1. amorphous SiO$_2$/HfO$_2$ stack with an oxide layer whose cations are 50% calcium and 50% uranium: ML-r2SCAN (remark: a learned potential made the glass; this method failed a lab check; the HfO2 is largely crystalline) threshold shift -0.382 V
2. BaZn(PO4)F in Cc: ML-r2SCAN predicted band gap 4.98 eV
3. Zr2Ag on GaN(0001): ML-r²SCAN with HSE06 band edges (remark: this method failed a lab check) electron barrier 1.03 eV
4. Cs2AlF5 in Pmn21: ML-r2SCAN shear modulus 11.1 GPa
5. cubic KCl (110)/cubic C (110) junction: ML-r²SCAN+rVV10 with HSE06 band edges valence offset (film less substrate) -0.76 eV
6. interface between HfB$_2$ and InAlP$_2$ (001): ML-r2SCAN interface energy 1.52 J/m²
7. Al1 Li1 O2 in R$\bar{3}$m, Li$_{\mathrm{i}}$ center: ML-HSE06 (remark: further charges may be stable) transition level above valence band (+1/0) 8.04 eV
8. a-Si–As–Sb–Te–Se (7 at.% Si, 11 at.% As, 16 at.% Sb, 40 at.% Te and 26 at.% Se): ML-r²SCAN+D3 (remark: a learned potential made the glass) formation energy -0.06 eV/atom
9. amorphous Co75P18B7: ML-r2SCAN (remark: a learned potential made the glass) density 7.99 g/cm³
10. La2Rh3Pt3 in Pmmm: ML-r2SCAN energy of formation -0.72 eV/atom
11. Ga$_{0.5}$In$_{0.5}$As/MgSe heterostructure, pseudomorphic on GaAs(001): ML-HSE06 + SOC (remark: this method failed a lab check) electron barrier from the first layer into the second 0.77 eV
12. In3 La2 Mg1 Pt5 W2 in I$\bar{4}$m2: ML-r2SCAN energy of formation -0.65 eV/atom
13. amorphous Sb41S59: ML-r²SCAN+D3 (remark: a learned potential made the glass) formation energy -0.21 eV/atom
14. Be3Sb on amorphous Al2O3 with 7 O/nm² between them: ML-r2SCAN (remark: a learned potential made the glass; this method failed a lab check) effective work function 3.98 eV
15. S1 Tb2 Te2 in Cc, temperature: 300: ML-r²SCAN+rVV10 mean lattice thermal conductivity with one isotope of each element at 300 K by the Boltzmann equation in r2SCAN 1.58 W/(m K)
16. a-Zr$_{0.57}$Hf$_{0.27}$Ga$_{0.08}$Ta$_{0.08}$O$_x$: ML-r²SCAN with HSE06's shift (remark: a learned potential made the glass; this method failed a lab check) predicted Tauc gap 5.04 eV